Properties predicted by machine learning for known or invented materials (not calculations).

BaAl4Se7 (Pc) by ML-r2SCAN+rVV10 -> predicted V(dE_g/dV) 1.80 eV
rhombohedral Ge3TeAs2P4O24 (R3, no. 146) by ML-DFT-r2SCAN -> predicted V(dE_g/dV) -6.52 eV
triclinic GeBSe3 (P1, no. 1) by ML-r2SCAN+rVV10 -> predicted V(dE_g/dV) 2.83 eV
triclinic Ba3AsOF9 (P-1, no. 2) by ML-DFT-r2SCAN -> predicted V(dE_g/dV) -0.81 eV
trigonal MgPdTeO6 (P-31c, no. 163) by ML-DFT-r2SCAN -> predicted V(dE_g/dV) -1.00 eV
Li2Sc6Ga2TeO16 (R-3) by ML-DFT-r2SCAN -> predicted V(dE_g/dV) -4.64 eV
Ba3La2(CO3)5F2 (C2/m) by ML-r2SCAN+U -> predicted V(dE_g/dV) -4.40 eV
orthorhombic Se5H9N2S8Sm (C222_1, no. 20) by ML-r2SCAN+rVV10 (remark: 4f levels left out) -> predicted V(dE_g/dV) 1.35 eV
triclinic RbTeOF5 (P1, no. 1) by ML-DFT-r2SCAN -> predicted V(dE_g/dV) -0.06 eV
tetragonal Sr3Sc2O5S (P4/mmm, no. 123) by ML-DFT-r2SCAN -> predicted V(dE_g/dV) -6.19 eV
monoclinic sodium nitrite (C2/c, no. 15) by ML-DFT-r2SCAN -> predicted V(dE_g/dV) 1.34 eV
monoclinic MoAs2O6 (C2/c, no. 15) by ML-DFT-r2SCAN -> predicted V(dE_g/dV) 0.89 eV
triclinic C14H6BiClP2O4 (P-1, no. 2) by ML-r2SCAN+rVV10 -> predicted V(dE_g/dV) 1.51 eV
orthorhombic SrTl2O4 (Pnma, no. 62) by ML-DFT-r2SCAN -> predicted V(dE_g/dV) -2.76 eV
Ba2O3 (R-3) by ML-DFT-r2SCAN -> predicted V(dE_g/dV) 0.27 eV
orthorhombic WCrO6 (Amm2, no. 38) by ML-DFT-r2SCAN -> predicted V(dE_g/dV) 2.19 eV
orthorhombic BaY2MgW3F14 (Cmc2_1, no. 36) by ML-DFT-r2SCAN -> predicted V(dE_g/dV) -1.89 eV
HfPdO4 (I41/a) by ML-DFT-r2SCAN -> predicted V(dE_g/dV) -1.83 eV
tetragonal MgAl2Te4 (I-4, no. 82) by ML-r2SCAN+rVV10 -> predicted V(dE_g/dV) 2.15 eV
monoclinic Cu2WMoO6 (P2_1/c, no. 14) by ML-r2SCAN+U -> predicted V(dE_g/dV) 0.50 eV
triclinic MnGa2TlO8 (P-1, no. 2) by ML-r2SCAN+U -> predicted V(dE_g/dV) -1.40 eV
tetragonal Ag5(AsO4)Te (P4/nmm, no. 129) by ML-DFT-r2SCAN -> predicted V(dE_g/dV) 0.50 eV
SrNd2CoS5 (Immm) by ML-r2SCAN+U (remark: 4f levels left out) -> predicted V(dE_g/dV) 3.44 eV
triclinic Sr4CaAl2Sn2Ge6P4 (P1, no. 1) by ML-r2SCAN+rVV10 -> predicted V(dE_g/dV) 0.95 eV
rhombohedral ordered Cs0.875K0.125Si (R-3, no. 148) by ML-DFT-r2SCAN -> predicted V(dE_g/dV) -1.38 eV
orthorhombic Mn2GeMoO8 (Cmmm, no. 65) by ML-r2SCAN+U -> predicted V(dE_g/dV) 3.78 eV
monoclinic MnNiV4O12 (C2, no. 5) by ML-r2SCAN+U -> predicted V(dE_g/dV) 3.77 eV
tetragonal Ba5Tb8Mn4O21 (I4/m, no. 87) by ML-r2SCAN+U (remark: 4f levels left out) -> predicted V(dE_g/dV) 3.63 eV
C9H14CuF3O3Te (P-1) by ML-r2SCAN+rVV10 -> predicted V(dE_g/dV) 0.94 eV
monoclinic Cs3SiTe3 (C2/m, no. 12) by ML-r2SCAN+rVV10 -> predicted V(dE_g/dV) -0.29 eV
monoclinic Nd4Cu3MoO12 (P2_1/m, no. 11) by ML-DFT-r2SCAN (remark: 4f levels left out) -> predicted V(dE_g/dV) 1.23 eV